Machine-learning estimates, not calculations

Formula & Method & Remark & Work of separation [J/m²] \\
\hline
RbH(110) with an InGaAs$_{2}$(112) [zincblende (110)] overlayer & ML-estimated r2SCAN+rVV10 & - & 1.1 \\
CaH$_{2}$(100) with a HoRh(100) overlayer & ML-estimated r2SCAN+rVV10 & this method failed a lab check: work of separation & 2.2 \\